YIn3 on InAlAs2(001); ML-DFT (r2SCAN); interfacial energy: 0.14 J m⁻²
erbium arsenide/InAlAs2 (110) contact; ML-DFT (r2SCAN); interfacial energy: 0.73 J m⁻²
Zr2Ag/InAlAs2 (001) contact; ML-DFT (r2SCAN); interfacial energy: -0.71 J m⁻²
hafnium disilicide/zinc oxide (0001) contact; ML-DFT (r2SCAN); interfacial energy: -3.14 J m⁻²
zirconium monogermanide/zinc oxide (10-10) contact; ML-DFT (r2SCAN); interfacial energy: -1.47 J m⁻²
NbCr2/AlGaAs2 (110) contact; ML-DFT (r2SCAN); interfacial energy: 0.87 J m⁻²
RhTe2 on Ge(001); ML-DFT (r2SCAN); interfacial energy: 0.63 J m⁻²
TaC on ZnTe(001); ML-DFT (r2SCAN); interfacial energy: 1.40 J m⁻²